Compound & Method & GB segregation free energy [eV] \\
\hline
bismuth in copper at 500 K & ML-DFT (r2SCAN) & -1.04 \\
nickel in titanium at 450 K & ML-DFT (r2SCAN) & -0.63 \\
selenium in aluminum at 500 K & ML-DFT (r2SCAN) & -0.92 \\
rhenium in titanium at 600 K & ML-DFT (r2SCAN) & -0.44 \\
iron in silver at 450 K & ML-DFT (r2SCAN) & -0.09 \\
gallium in platinum at 750 K & ML-DFT (r2SCAN) & -0.09 \\
Ga in Ag at 700 K & ML-DFT (r2SCAN) & -0.19 \\
technetium in aluminum at 500 K & ML-DFT (r2SCAN) & -0.28 \\
calcium in copper at 850 K & ML-DFT (r2SCAN) & -1.33 \\
platinum in titanium at 600 K & ML-DFT (r2SCAN) & -0.42 \\
gold in copper at 800 K & ML-DFT (r2SCAN) & -0.32 \\
hydrogen in tungsten at 450 K & ML-DFT (r2SCAN) & -1.46 \\